Machine-learning estimates, not calculations

NbTe2(10-1) [C2/m] on top of Ba2ZnBi2(010) [Ibam] was studied in ML-r2SCAN+rVV10 (remark: this method failed a lab check: work of separation), where its work of separation equals 0.6 J/m².

Within ML-r2SCAN+rVV10, LaMg2(111) [Fd-3m] on top of MgAg(100) [Pm-3m] is found to have a work of separation of 2.1 J/m².

TaN(11-20) [P-62m] on top of GdSb(100) [Fm-3m] was studied in ML-r2SCAN+rVV10, where its work of separation equals 2 J/m².

Sc2S3(001) [Fddd] on top of GeTe(110) [Fm-3m] was studied in ML-r2SCAN+rVV10, where its work of separation equals 0.5 J/m².

Within ML-r2SCAN+rVV10, WC(10-10) [P-6m2] on top of KF(100) [Fm-3m] (remark: this method failed a lab check: work of separation) is found to have a work of separation of 0.3 J/m².

Within ML-r2SCAN+rVV10, Nb3Si(110) [P42/n] on top of TbHg(110) [Pm-3m] is found to have a work of separation of 3 J/m².

Within ML-r2SCAN+rVV10, InTe(100) [Fm-3m] on top of TiO(20-1) [C2/m] is found to have a work of separation of 1.5 J/m².

CdS(0001)A [P63mc] on top of LaOF(101) [P4/nmm] was studied in ML-r2SCAN+rVV10, where its work of separation equals 0.8 J/m².

NaMgF3(010) [Pnma] on top of La2TiO5(100) [Pnma] was studied in ML-r2SCAN+rVV10, where its work of separation equals 1.4 J/m².

a film of CuZn(110) on Sr-terminated orthorhombic perovskite-type SrHfO3(010) was studied in ML-r2SCAN+rVV10 (remark: this method failed a lab check: a work of adhesion's change between two substrates), where its work of separation equals 1 J/m².

SrPd2(111) [Fd-3m] on top of LaFeO3(110) [Pnma] was studied in ML-r2SCAN+rVV10 (remark: this method failed a lab check: work of separation), where its work of separation equals 1.9 J/m².

CoAl(100) [Pm-3m] on top of InSe(0001) [P-6m2] was studied in ML-r2SCAN+rVV10 (remark: this method failed a lab check: work of separation), where its work of separation equals 2.1 J/m².

Within ML-r2SCAN+rVV10, V3Si(110) [Pm-3n] on top of Ca3AsN(100) [Pnma] (remark: this method failed a lab check: work of separation) is found to have a work of separation of 2.7 J/m².

GdAlO3(100) [Pnma] on top of ZnTe(110) [F-43m] was studied in ML-r2SCAN+rVV10, where its work of separation equals 0.4 J/m².

Within ML-r2SCAN+rVV10, Ca2SnO4(010) [Pbam] on top of CdS(110) [F-43m] is found to have a work of separation of 1.4 J/m².

Within ML-r2SCAN+rVV10, P-3m1 Ta2C(10-10) on F-43m BN(110) (remark: this method failed a lab check: work of separation) is found to have a work of separation of 2.5 J/m².